Crystal & Space group & Method & CBM effective mass [m_e] \\
\hline
SrNi2F6 & P-31m & ML-r2SCAN+U & 16 \\
Ti$_3$N$_4$ & Fd-3m, #227 & ML-DFT (r2SCAN) & 0.4 \\
YLuO3 & Pnma & ML-DFT (r2SCAN) & 0.7 \\
Sr$_3$CaCd$_8$I$_{18}$Br$_6$ & P-1, #2 & ML-r2SCAN+rVV10 & 0.4 \\
Ca$_3$SiBi$_3$P$_2$S$_{12}$ & P4/nnc, #126 & ML-DFT (r2SCAN) & 0.9 \\
MoBO3 & C2/c & ML-r2SCAN+U & 3 \\
Al$_2$GeS$_4$ & P-3m1, #164 & ML-r2SCAN, over all directions & 0.6 \\
BaSe3 & P-421m & ML-r2SCAN+rVV10 & 0.6 \\
ScRhV$_2$O$_8$ & P-3, #147 & ML-DFT (r2SCAN) & 1.8 \\
Ce4GaBiS9 & Aea2 & ML-DFT (r2SCAN) & 16 \\
Li$_3$ScAl$_2$O$_6$ & C2/m, #12 & ML-r2SCAN+U & 1.9 \\
SeF$_6$ & C2/m, #12 & ML-r2SCAN+rVV10 & 1.2 \\
K5LaSn4TeSe11 & Pmm2 & ML-r2SCAN+rVV10 & 0.4 \\
Zn2NiAsO6 & C2/c & ML-r2SCAN+U & 5 \\
Ba5Ta2O10 & Ama2 & ML-DFT (r2SCAN) & 0.9 \\
TlZnH$_2$PdCl$_{10}$ & P4/mmm, #123 & ML-r2SCAN+rVV10 & 1.6 \\